Mn2C (Pnnm) by ML-r²SCAN → stiffness coefficient c12 99 GPa